| Compound | Symmetry | Method | Elastic tensor component C66 [GPa] |
|---|---|---|---|
| Sr4P3 | Pbam, no. 55 | ML-r²SCAN+rVV10 | 26.7 |
| BaIr2GaP | I4/mmm | ML-r²SCAN | 107.9 |
| Sc3GeSe2 | Immm, no. 71 | ML-r²SCAN | 45.2 |
| MgIr4Ge3 | P4/mmm | ML-r²SCAN | 89.5 |